At the ML-r²SCAN level, K2O12Te3U (R-3m) shows an interband ε2 at 3 eV of 0.406.
According to ML-r²SCAN, Hf2Y3 (Fdd2) has an interband ε2 at 3 eV of 12.6.
At the ML-r²SCAN level, Fe4Ge8Zn (Pmm2) shows an interband ε2 at 3 eV of 23.7.
According to ML-r²SCAN, GaInMn2Ru2Sc8Ti2 (I4/mmm) has an interband ε2 at 3 eV of 13.9.
At the ML-r²SCAN level, Hf5Rh6Mg (Immm) shows an interband ε2 at 3 eV of 10.8.
According to ML-r²SCAN, Zr4Cr2GaN3O (P-6m2) has an interband ε2 at 3 eV of 13.1.
According to ML-r²SCAN, La3MnSn (C2/m) has an interband ε2 at 3 eV of 11.7.
According to ML-r²SCAN, La3Co2B2N3 (I4/mmm) has an interband ε2 at 3 eV of 9.2.
At the ML-r²SCAN level, Ag3Ni3Pd4Ti8 (P4/mmm) shows an interband ε2 at 3 eV of 15.5.
At the ML-r²SCAN level, GaN4Y (F-43m) shows an interband ε2 at 3 eV of 2.53.
According to ML-r²SCAN, AsNi6Si (Cmcm) has an interband ε2 at 3 eV of 9.8.
At the ML-r²SCAN level, As3LaY2 (P-3m1) shows an interband ε2 at 3 eV of 9.2.